crystal; symmetry; case; method; remark; result
Li4In3Ge3S12I; P-43n; -; ML-r²SCAN; without LO-TO splitting; highest Γ-point phonon frequency 422 cm^-1
Ni5Fe6O14; Cmc21; neutral missing oxygen atom (VO), O-rich; ML-r²SCAN; -; E_f 3.50 eV
glassy Ca0.7Zr0.3O0.79N0.34; -; -; ML-r²SCAN; a learned potential made the glass; static relative permittivity 17.4
Fm-3m ScSe(100) on Pnma LaAsTe(001); -; -; ML-r2SCAN+rVV10; this method failed a lab check; work of separation 0.84 J m-2
BiOCl (001)/Ba2OTe (001) interface; -; -; ML-r2SCAN+rVV10; this method failed a lab check; work of separation 0.30 J m-2
glassy Si0.51Sc0.37La0.12O1.39N0.24; -; -; ML-r2SCAN with HSE06's shift; "a learned potential made the glass; this method failed a lab check"; estimated Tauc gap 5.00 eV
P63/mmc Ti2GaC(0001) on P-1 Mg2V2O7(001); -; -; ML-r2SCAN+rVV10 with HSE06 band edges; this method failed a lab check; n-SBH 0.42 eV
two-layer La2I5; -; -; ML-r2SCAN+rVV10; this method failed a lab check; work of separation 0.222 J m-2
Nb2Si3As; P4mm; -; ML-GGA-PBEsol; -; bulk elastic modulus 173 GPa
glassy As48Sb23Se29 (at.%); -; -; an ML model of a learned potential; -; density 4.98 g/cm³
LaMg3Ag6Au8; P63mc; (21-30) surface; ML-r²SCAN; -; work function φ 4.13 eV
Mg2SnGeN4; I-4; aluminum atom occupying a tin lattice site (AlSn); ML-HSE; further charges may be stable; transition level ε(0/+1) measured from the VBM 0.15 eV